Surrogate-model predictions for real and hypothetical materials (not first-principles results):

With ML-r2SCAN+rVV10 with HSE06 band edges, we obtain for CuPd(110) on BiOCl(001) (matlockite structure) an electron barrier of 0.02 eV.